Estimates, from a fitted model

For each compound: ML-estimated energy gap [eV]; ML-estimated high-frequency permittivity; ML-estimated average volume per atom [Å^3]; ML-estimated formation enthalpy per atom [eV/atom]
Rb2SnBr4.93I1.07 is 2.21 3.43 36.2 -1.35
LiEuSb0.32PSe3.68 is 1.85 6.1 25.6 -1.10
La3SiH13 is 2.89 5.8 10.68 -0.46
Nb1.84Ta0.16P4O15 is 4.09 2.97 14.12 -2.58
sodium titanium silver sulfide Na2TiAg2S4 is 2.07 5.3 22.0 -0.99
CsAl5Te8 is 2.24 6.0 34.2 -0.75
Cu2GeSe2.2S0.8 is 1.12 11.3 20.7 -0.31
Pr0.97Se0.03Cd3P3 is 0.79 12.4 23.7 -0.60
CeCu3Te3 is 0.54 12.9 24.0 -0.69
tetragonal potassium rubidium indium iodide K0.08Rb1.92In2I6 [I4/m] is 1.95 4.24 43.9 -1.04
Cd4TeAs2O8 is 2.73 4.17 15.60 -1.38
Mn2K3B3O13 is 1.51 3.57 13.38 -1.96
orthorhombic Zn2NF [Pna2_1] is 3.22 3.47 13.31 -1.14
AlBiSr2Te5 is 1.15 8.9 33.5 -1.06
neodymium terbium oxide Nd1.6Tb0.4O3 is 4.61 4.06 16.01 -3.76
iron cobalt sulfide Fe0.23Co0.77S is 0.66 14.7 15.40 -0.52
MgNaCO3F is 7.21 2.23 10.97 -2.49
mercury zinc sulfide Hg0.26Zn0.74S is 2.39 5.6 21.0 -0.80
TiBa2O3F2 is 3.49 3.37 16.07 -3.63
Sn0.27Ge0.73S is 1.42 11.5 21.8 -0.41
InSb0.98O0.02 is 0.19 15.7 33.9 -0.15
lithium europium strontium hydride LiEu0.97Sr0.03H3 is 1.52 6.1 10.97 -0.63
potassium titanium silver selenide K2TiAg2Se4 is 1.83 5.4 27.1 -0.97
rubidium mercury iodide RbHgI3 is 2.55 4.37 43.3 -0.88
Ti0.85W0.15S0.62Se1.38 is 0.32 15.9 20.5 -1.16
titanium zirconium sulfide Ti0.06Zr0.94S3 is 1.89 7.0 20.5 -1.58
CoSrTeO is 1.30 6.1 21.7 -1.59
Mg3Se2MoO10 is 4.29 3.26 13.10 -2.06
PbTe0.55Se0.35S0.09O0.01 is 0.32 24.9 30.8 -0.41
LiBr0.89I0.11 is 6.71 3.21 21.9 -1.76
SrBaGe2O6 [C2/c] is 4.76 3.07 15.69 -2.63
monoclinic potassium indium iodide KInI4 [P2_1/c] is 2.87 3.73 44.6 -0.96